Output of a DFT surrogate for possibly hypothetical materials (not calculations).

[ML-r2SCAN] MgPt4Fe8 (I4/mmm): DOS at the Fermi level = 0.570 per eV per atom
[ML-r2SCAN] Pd2PtAl6 (R-3m): DOS at the Fermi level = 0.376 per eV per atom